{"compound": "P-4m2 InGaSb2(112) [zincblende (110)] on I4/mmm SrO2(001)", "method": "ML-r2SCAN+rVV10", "remark": "this method failed a lab check", "work of separation [J m⁻²]": 0.5}
{"compound": "ScAl3N4(010) [Cm] [wurtzite (11-20)]/LaAlO3(100) [Pm-3m] stack", "method": "ML-r2SCAN+rVV10", "remark": "this method failed a lab check", "work of separation [J m⁻²]": 2.8}
{"compound": "In(101) [I4/mmm]/Li3NbO4(110) [I-43m] stack", "method": "ML-r2SCAN+rVV10", "remark": "this method failed a lab check", "work of separation [J m⁻²]": 0.4}
{"compound": "LaZn(110) [Pm-3m]/ZnGeN2(010) [Pna21] stack", "method": "ML-r2SCAN+rVV10", "remark": "this method failed a lab check", "work of separation [J m⁻²]": 2.5}
{"compound": "Ru2B3(10-12) [P63/mmc]/PbS(100) [Fm-3m] stack", "method": "ML-r2SCAN+rVV10", "remark": "this method failed a lab check", "work of separation [J m⁻²]": 1.6}
{"compound": "P63/m Sr3GaN3(0001) on F-43m InP(110)", "method": "ML-r2SCAN+rVV10", "remark": "this method failed a lab check", "work of separation [J m⁻²]": 1.0}
{"compound": "Sc5Ge3(10-10) [P63/mcm]/TiIn3(100) [Pm-3m] stack", "method": "ML-r2SCAN+rVV10", "remark": "this method failed a lab check", "work of separation [J m⁻²]": 2.5}
{"compound": "NiSb(10-10) [P63/mmc]/VNi3(001) [I4/mmm] stack", "method": "ML-r2SCAN+rVV10", "remark": "this method failed a lab check", "work of separation [J m⁻²]": 3.0}
{"compound": "ZnSiAs2(110) [I-42d]/K2S(110) [Fm-3m] stack", "method": "ML-r2SCAN+rVV10", "remark": "this method failed a lab check", "work of separation [J m⁻²]": 0.8}
{"compound": "TaN(10-10) [P-6m2]/TeO3(11-20) [R-3c] stack", "method": "ML-r2SCAN+rVV10", "remark": "this method failed a lab check", "work of separation [J m⁻²]": 1.9}
{"compound": "Pm-3m SmRh(100) on Immm Ti3B4(001)", "method": "ML-r2SCAN+rVV10", "remark": "this method failed a lab check", "work of separation [J m⁻²]": 4.0}
{"compound": "Co2FeAl(100) [Fm-3m]/Na3OCl(100) [Pm-3m] stack", "method": "ML-r2SCAN+rVV10", "remark": "this method failed a lab check", "work of separation [J m⁻²]": 1.6}
{"compound": "TlInSe2(100) [I4/mcm]/PbSe(100) [Fm-3m] stack, fit 2", "method": "ML-r2SCAN+rVV10", "remark": "this method failed a lab check", "work of separation [J m⁻²]": 0.3}
{"compound": "SrCO3(101) [Pnma]/Li2S(111) [Fm-3m] stack", "method": "ML-r2SCAN+rVV10", "remark": "this method failed a lab check", "work of separation [J m⁻²]": 0.6}
{"compound": "CuGaO2(11-20) [R-3m]/Cu(110) [Fm-3m] stack, fit 2", "method": "ML-r2SCAN+rVV10", "remark": "this method failed a lab check", "work of separation [J m⁻²]": 1.8}
{"compound": "WO3(001) [P4/nmm]/Ba2CaWO6(001) [I4/m] stack", "method": "ML-r2SCAN+rVV10", "remark": "this method failed a lab check", "work of separation [J m⁻²]": 1.0}